formula; space group; case; functional; E_vac − E_F [eV]
Y2Rh3Ga5; Ibam; (101) surface; ML-r2SCAN; 4.06